Predictions of a model fitted to DFT for possibly hypothetical materials.

Within an ML model of a learned potential, a-Al18Ge26Se41Te15 is found to have a dens. of 4.4 g cm⁻³.
amorphous Ge35S21Se44 was studied in an ML model of a learned potential, where its dens. equals 3.7 g cm⁻³.
amorphous Sb49S51 was studied in an ML model of a learned potential, where its dens. equals 4.4 g cm⁻³.
Within an ML model of a learned potential, amorphous Si53Ta34Mg13 oxide is found to have a dens. of 4.1 g cm⁻³.
a-As9Ga3Se88 was studied in an ML model of a learned potential, where its dens. equals 4.1 g cm⁻³.
Within an ML model of a learned potential, amorphous Ga32Si18As10Se40 is found to have a dens. of 4.3 g cm⁻³.
a-Ge55Se45 was studied in an ML model of a learned potential, where its dens. equals 4.7 g cm⁻³.
Within an ML model of a learned potential, a-SiTaMgOxNy (Si:Ta:Mg = 59:31:10, O:N = 76:24) is found to have a dens. of 4.3 g cm⁻³.
a-Sb32Se51Si17 was studied in an ML model of a learned potential, where its dens. equals 4.4 g cm⁻³.
a-SiTiScOxNy (Si:Ti:Sc = 77:15:8, O:N = 90:10) was studied in an ML model of a learned potential, where its dens. equals 2.5 g cm⁻³.
Within an ML model of a learned potential, amorphous Ge20Ga5S64Se11 is found to have a dens. of 2.7 g cm⁻³.
Within an ML model of a learned potential, a-SiTaYOxNy (Si:Ta:Y = 49:31:20, O:N = 71:29) is found to have a dens. of 5.0 g cm⁻³.
a-As23Ga6Se9Te62 was studied in an ML model of a learned potential, where its dens. equals 5.4 g cm⁻³.
a-SiTiOxNy (Si:Ti = 93:7, O:N = 78:22) was studied in an ML model of a learned potential, where its dens. equals 2.5 g cm⁻³.
Within an ML model of a learned potential, a-LaSiTaOxNy (La:Si:Ta = 56:34:10, O:N = 80:20) is found to have a dens. of 5.5 g cm⁻³.
Within an ML model of a learned potential, a-Si0.97La0.03O1.985 is found to have a dens. of 2.3 g cm⁻³.
Within an ML model of a learned potential, a-Si0.57Sr0.38Ta0.05O1.645 is found to have a dens. of 3.5 g cm⁻³.
Within an ML model of a learned potential, a-La0.75Sr0.25O1.375 is found to have a dens. of 5.3 g cm⁻³.
amorphous Mg52Se27Sc21 oxide was studied in an ML model of a learned potential, where its dens. equals 3.6 g cm⁻³.
Within an ML model of a learned potential, a-YScSiOxNy (Y:Sc:Si = 47:28:25, O:N = 75:25) is found to have a dens. of 4.3 g cm⁻³.
a-LaSiOxNy (La:Si = 83:17, O:N = 88:12) was studied in an ML model of a learned potential, where its dens. equals 5.7 g cm⁻³.
Within an ML model of a learned potential, a-Ga10Ge16Se12Te62 is found to have a dens. of 5.2 g cm⁻³.
a-Ge5S33Se38Si24 was studied in an ML model of a learned potential, where its dens. equals 2.5 g cm⁻³.
Within an ML model of a learned potential, a-As22Ga4Se74 is found to have a dens. of 4.2 g cm⁻³.
a-AlSiOxNy (Al:Si = 57:43, O:N = 79:21) was studied in an ML model of a learned potential, where its dens. equals 2.8 g cm⁻³.
Within an ML model of a learned potential, a-Ga19Sb31Se16Si34 is found to have a dens. of 4.7 g cm⁻³.
Within an ML model of a learned potential, a-Sr0.38Si0.32Al0.25Sc0.05O1.47 is found to have a dens. of 3.4 g cm⁻³.
amorphous As18Ge17S65 was studied in an ML model of a learned potential, where its dens. equals 2.6 g cm⁻³.
amorphous Sb34Se66 was studied in an ML model of a learned potential, where its dens. equals 5.2 g cm⁻³.
amorphous Ga29Sb27Se40Te4 was studied in an ML model of a learned potential, where its dens. equals 5.2 g cm⁻³.
a-As38Ga10Te52 was studied in an ML model of a learned potential, where its dens. equals 5.3 g cm⁻³.
amorphous Ti50S50 oxynitride with 20% N was studied in an ML model of a learned potential, where its dens. equals 3.6 g cm⁻³.